Machine-learning estimates, not calculations

[ML-estimated hybrid DFT (HSE06)] HfZrO4 (Pc), Sr on Hf's site next to interstitial Zr, an ordered alloy (remark: shallow levels aren't counted): transition level ε(2-/-) measured from the VBM = 4.73 eV